crystal	space group	case	method	result
BeO3	P-421m	(001) facet	ML-r2SCAN+rVV10	occupied surface-state energy referenced to the valence band top 0.26 eV
Ti2FeGe6	C222	-	ML-r²SCAN	Poisson's coefficient ν 0.19